The following values are all machine-learning estimates of the named functional's results, rather than calculations or measurements. Some random noise has been added.

Here the interstitial binding energy (relative to the existing neutral cluster and a distant neutral interstitial, positive if bound) for an extra Ag atom between lattice sites bound to the SiV complex in germanium is given by estimated HSE06 as 3.67 eV.
The short answer is that the estimated HSE06 overall binding energy for a dopant-vacancy complex of composition B2Bi2V in germanium (remark: all defects neutral) is about 3.4 eV.
The estimated HSE06 prediction for the pair binding energy (neutral charge states, negative if unbound) of one Be atom in place of a host Ge atom and the Li interstitial in adjacent positions in the germanium lattice is about 1.43 eV.
If estimated HSE06 is used for a complex of one vacancy and one P and two Mg on adjoining lattice sites in Si (Fd-3m) (remark: all defects neutral), the resulting overall binding energy is 5.3 eV.
If estimated HSE06 is used for a complex of one vacancy and one Mg and two B on adjoining lattice sites in silicon, the resulting vacancy-dopant cluster binding energy (amount by which the neutral cluster lies below all its isolated neutral parts) is 3.5 eV.
Estimated pair binding energy (energy of the isolated neutral defects minus that of the neutral pair) for a defect pair in Si with the Na interstitial next to a single Br atom replacing Si (estimated HSE06): 1.4 eV.
With estimated HSE06, the sequential binding energy (energy with which the preformed neutral cluster holds one further neutral interstitial) for Co at an interstitial site bound to a vacancy decorated with three Zn on adjacent substitutional sites in Si (Fd-3m) is about 2.34 eV.
Applied to SiGe, ordered as zinc blende (the real alloy is random) containing one Ta atom in place of a host Si atom and N at an interstitial site as nearest neighbours, estimated HSE06 gives the binding energy (drop in energy from two distant neutral defects to one neutral pair) as 2.64 eV.
